Estimates for ideal, clean interfaces

film of cubic Ag(110) on cubic HoAs(100)
functional: ML-predicted r²SCAN+rVV10
work of separation per unit area: 1.39 J m-2

film of rhombohedral LaCuO$_3$(11$\bar{2}$0) on cubic YPo(100)
functional: ML-predicted r²SCAN+rVV10
work of separation per unit area: 3.77 J m-2

film of orthorhombic Mo$_2$C(101) on orthorhombic WTe$_2$(001)
functional: ML-predicted r²SCAN+rVV10
work of separation per unit area: 1.7 J m-2

film of trigonal PtTe$_2$(0001) on hexagonal Pt$_2$Ge(10$\bar{1}$0)
functional: ML-predicted r²SCAN+rVV10
work of separation per unit area: 1.32 J m-2

film of tetragonal Gd$_2$BiO$_2$(101) on cubic FeCo(110)
functional: ML-predicted r²SCAN+rVV10
work of separation per unit area: 1.87 J m-2

film of cubic ScS(100) on orthorhombic Sr$_3$SiO(010)
functional: ML-predicted r²SCAN+rVV10
remark: this method failed a lab check: work of separation
work of separation per unit area: 0.87 J m-2

film of rhombohedral Sb(0001) on monoclinic In$_2$Ge$_2$O$_7$(010)
functional: ML-predicted r²SCAN+rVV10
remark: this method failed a lab check: work of separation
work of separation per unit area: 0.61 J m-2

film of rhombohedral ZnSnF$_6$(01$\bar{1}$2) on tetragonal ZrO$_2$(100)
functional: ML-predicted r²SCAN+rVV10
work of separation per unit area: 0.8 J m-2